Formula & Method & Remark & Valence offset (film less substrate) [eV] \\
\hline
Pm-3m BaSnO3(100) on I-4 ZnAl2Te4(100) & ML-r2SCAN+rVV10 with HSE06 band edges & - & -0.07 \\
BaTiO$_3$(100) [P4mm] covered by RbLaSe$_2$(0001) [R-3m] & ML-r2SCAN+rVV10 with HSE06 band edges & - & 3.04 \\
ZnO(10-10) [P6$_3$mc] covered by CaSe(100) [Fm-3m] & ML-r2SCAN+rVV10 with HSE06 band edges & - & 1.30 \\
FeP$_2$(101) [Pnnm] covered by LaSF(001) [P4/nmm] & ML-r2SCAN+rVV10 with HSE06 band edges & - & -1.57 \\
CaCl$_2$(010) [Pnnm] covered by CaSe(100) [Fm-3m] & ML-r2SCAN+rVV10 with HSE06 band edges & - & 2.75 \\
F-43m SiC(111)B on P63mc ZnO(10-10) & ML-r2SCAN+rVV10 with HSE06 band edges & - & 1.58 \\
ZnGa$_2$O$_4$(111) [Fd-3m] covered by SrTe(100) [Fm-3m] & ML-r2SCAN+rVV10 with HSE06 band edges & - & 2.66 \\
Pnma NaMgF3(101) on Cmcm CsCuO(100), fit 2 & ML-r2SCAN+rVV10 with HSE06 band edges & - & -5.40 \\
AlN(11-20) [P6$_3$mc] covered by AlInAs$_2$(100) [P-4m2] [zincblende (110)] & ML-r2SCAN+rVV10 with HSE06 band edges & - & 2.26 \\
PbI$_2$(0001) [P6$_3$mc] [4H polytype] covered by InN(11-20) [P6$_3$mc] & ML-r2SCAN+rVV10 with HSE06 band edges & - & 1.11 \\
RbCl(100) [Fm-3m] covered by Ga$_7$Te$_{10}$(01-12) [R32] & ML-r2SCAN+rVV10 with HSE06 band edges & - & 2.91 \\
Ge(111) [Fd-3m] covered by PtF$_4$(010) [Fdd2] & ML-r2SCAN+rVV10 with HSE06 band edges & - & -1.99 \\
Pm-3m RbCaF3(110) on Fd-3m Si(110), fit 2 & ML-r2SCAN+rVV10 with HSE06 band edges & - & -6.04 \\
Cu$_2$CdSiTe$_4$(110) [I-42m] covered by LaAlO$_3$(110) [Pm-3m], lattice match 2 & ML-r2SCAN+rVV10 with HSE06 band edges & - & -2.71 \\
P21/c TaON(11-1) on Fd-3m Si(100) & ML-r2SCAN+rVV10 with HSE06 band edges & - & -2.27 \\
P4/nmm SrHCl(001) on I4/m Ga2Te5(101) & ML-r2SCAN+rVV10 with HSE06 band edges & - & -1.40 \\
WSe$_2$(0001) [P6$_3$/mmc] covered by Cu$_2$MgSiSe$_4$(010) [Pmn2$_1$], lattice match 2 & ML-r2SCAN+rVV10 with HSE06 band edges & - & -0.57 \\
BiOF(001) [P4/nmm] covered by ZrO$_2$(001) [P4$_2$/nmc] & ML-r2SCAN+rVV10 with HSE06 band edges & - & -0.13 \\
RbSmO$_2$(10-14) [R-3m] covered by HfO$_2$(100) [P4$_2$/nmc] & ML-r2SCAN+rVV10 with HSE06 band edges & 4f levels left out & -0.12 \\
ScNbO$_4$(010) [P2/c] covered by CaBr$_2$(100) [Pnnm] & ML-r2SCAN+rVV10 with HSE06 band edges & - & 1.05 \\
Ga$_2$O$_3$(01-12) [R-3c] covered by BaPdS$_2$(110) [Cmcm] & ML-r2SCAN+rVV10 with HSE06 band edges & - & 2.82 \\
F-43m CdTe(110) on Pnma Ca2Si(001) & ML-r2SCAN+rVV10 with HSE06 band edges & - & -1.21 \\
I41/amd ThCl4(100) on Fm-3m Ar(111) & ML-r2SCAN+rVV10 with HSE06 band edges & - & 2.17 \\
PbTiO$_3$(210) [P4mm] covered by TiO$_2$(100) [P4$_2$/mnm] & ML-r2SCAN+rVV10 with HSE06 band edges & - & -1.00 \\
P-3m1 MgCl2(0001) on P21/c TaON(100) & ML-r2SCAN+rVV10 with HSE06 band edges & - & -1.29 \\
Ba$_2$ZnAs$_2$(010) [Ibam] covered by MgF$_2$(110) [P4$_2$/mnm] & ML-r2SCAN+rVV10 with HSE06 band edges & - & -7.07 \\
LaOF(101) [P4/nmm] covered by KCl(100) [Fm-3m] & ML-r2SCAN+rVV10 with HSE06 band edges & - & -1.01 \\
LiBr(100) [Fm-3m] covered by Ca$_2$ZnN$_2$(001) [I4/mmm] & ML-r2SCAN+rVV10 with HSE06 band edges & - & 2.84 \\
I4/mcm BaTe2(112) on F-43m BeTe(110) & ML-r2SCAN+rVV10 with HSE06 band edges & - & 0.44 \\
NiPS$_3$(001) [C2/m] covered by KMnF$_3$(111) [Pm-3m] & ML-r2SCAN+rVV10 with HSE06 band edges & - & 0.07 \\
BaPdS$_2$(110) [Cmcm] covered by BiOF(001) [P4/nmm] & ML-r2SCAN+rVV10 with HSE06 band edges & - & -3.10 \\
Fd-3m ZnGa2O4(111) on P2/c GdTaO4(001) & ML-r2SCAN+rVV10 with HSE06 band edges & 4f levels left out & 0.87 \\